Machine-learning estimates, not calculations

We ran ML-predicted r2SCAN+rVV10 on Nb2Se(001) grown on RbHoO2(10-11) (remark: this method failed a lab check: work of separation) and found that its work of separation W_sep is 0.94 J/m².